Task: estimate the ML-HSE06 hybrid DFT result for Cs3B6H12Se4I (space group P-1).
Answer: estimated VBM–CBM gap 4.96 eV

Q: What does ML-HSE06 hybrid DFT give for Sr8MgMn3Ge8O4S24 (space group I-4)?
A: The estimated VBM–CBM gap is 3.47 eV.

Q: What does ML-HSE06 hybrid DFT give for MgBe6ZnTe5Se3 (space group P-1)?
A: The estimated VBM–CBM gap is 2.97 eV.

Q: What does ML-HSE06 hybrid DFT give for Mg4GeSe6 (space group Cc)?
A: The estimated VBM–CBM gap is 2.33 eV.

Task: estimate the ML-HSE06 hybrid DFT result for ordered Sc3Sn0.5Ge1.5Te (space group P-1).
Answer: estimated VBM–CBM gap 0.00 eV

Q: What does ML-HSE06 hybrid DFT give for ordered CdSb0.5As0.5 (space group P2_1/c)?
A: The estimated VBM–CBM gap is 0.40 eV.

Q: What does ML-HSE06+D3 give for Be6Sb3Ag (space group R3m)?
A: The estimated VBM–CBM gap is 0.25 eV.

Q: What does ML-HSE06 with spin-orbit coupling give for Li2MgH4 (space group P4_122)?
A: The estimated VBM–CBM gap is 4.93 eV.

Q: What does ML-HSE06 hybrid DFT give for SrBa2Br2F4 (space group I4/mmm)?
A: The estimated VBM–CBM gap is 6.44 eV.

Task: estimate the ML-evGW0 result for InBSe3 (space group P6_1).
Answer: estimated VBM–CBM gap 2.96 eV

Q: What does ML-HSE06 hybrid DFT give for TiCu3Ni18Pt17 (space group Immm)?
A: The estimated VBM–CBM gap is 0.00 eV.

Task: estimate the ML-DD-RSH-CAM with spin-orbit coupling result for BiGa2Al(BO3)4 (space group C2).
Answer: estimated VBM–CBM gap 6.29 eV